Machine-learning estimates, not calculations

| compound | space group | system | theory | remark | result |
|---|---|---|---|---|---|
| IGZO | P2/m | complex of Sb at the Zn position and N in an interstitial position, long-range-ordered alloy | ML-DFT-HSE06 | - | pair binding energy for (Sb(Zn)–Nᵢ)⁰ from Sb(Zn)¹⁺ + Nᵢ¹⁻ (positive = bound) 0.93 eV |
| 4H-silicon carbide | - | complex of Al at the Si position and F in an interstitial position | ML-estimated DFT-HSE06 | - | pair binding energy for (Al(Si)–Fᵢ)²⁻ from Al(Si)¹⁻ + Fᵢ¹⁻ (positive = bound) -0.27 eV |
| wurtzite GaN | P63mc | Cl on N's site next to Sc on Ga's site | ML-DFT-HSE06 | - | pair binding energy for neutral pair from neutral constituents (positive = bound) 0.26 eV |
| monoclinic hafnia | P2₁/c | complex of H in an interstitial position and Li in an interstitial position | estimated DFT-HSE06 | shallow levels aren't counted | Ec − ε(2+/0) 1.98 eV |
| wurtzite ZnO | P63mc | Mn on Zn's site next to Se on O's site | ML-predicted DFT-HSE06 | shallow levels aren't counted | ε(2+/1+) − Ev 0.3 eV |
| antiferrodistortive STO | - | complex of K at the Ti position and Ni in an interstitial position | surrogate DFT-HSE06 | shallow levels aren't counted | ε(2-/3-) − Ev 3.06 eV |
| α-quartz germania | P3₁21 | complex of Y at the Ge position and F in an interstitial position | surrogate DFT-HSE06 | - | pair binding energy for (Y(Ge)–Fᵢ)²⁺ from Y(Ge)¹⁺ + Fᵢ¹⁺ (positive = bound) 1.06 eV |
| zinc-blende ZnSe | F-43m | Br on Se's site next to a vacancy of Se | estimated DFT-HSE06 | - | pair binding energy for (Br(Se)–V(Se))¹⁺ from Br(Se)¹⁺ + V(Se)⁰ (positive = bound) 0.23 eV |
| diamond cubic Si | Fd-3m | interstitial Co next to interstitial Co | surrogate DFT-HSE06 | - | pair binding energy for Fermi level in the middle of the gap (positive = bound) -0.26 eV |
| molybdenite (molybdenum disulphide) | P6₃/mmc | complex of K at the Mo position and H in an interstitial position | ML-predicted DFT-HSE06 | - | pair binding energy for (K(Mo)–Hᵢ)²⁻ from K(Mo)³⁻ + Hᵢ¹⁺ (positive = bound) 1.87 eV |
| c-boron nitride | - | complex of K at the B position and Ti at the B position | ML-DFT-HSE06 | - | pair binding energy for (K(B)–Ti(B))²⁻ from K(B)²⁻ + Ti(B)⁰ (positive = bound) 0.66 eV |
| wurtzite aluminum nitride | P6₃mc | complex of Hf at the Al position and O in an interstitial position | ML-predicted DFT-HSE06 | - | pair binding energy for neutral pair from neutral constituents (positive = bound) 2.68 eV |
| theta-aluminum oxide | - | complex of As at the Al position and Li at the Al position | ML-estimated DFT-HSE06 | shallow levels aren't counted | ε(2+/1+) − Ev 0.21 eV |
| α-quartz SiO2 | P3221 | Na on Si's site next to interstitial O | ML-predicted DFT-HSE06 | - | pair binding energy for Fermi level at the valence band maximum (positive = bound) 2.47 eV |
| cubic cadmium telluride | - | complex of As at the Te position and F in an interstitial position | ML-estimated DFT-HSE06 | shallow levels aren't counted | ε(0/2-) − Ev 0.69 eV |
| YF3 | Pnma | Sb migration by the interstitial mechanism, orthorhombic, charge +1 | estimated DFT-HSE06 | - | migration barrier 0.92 eV |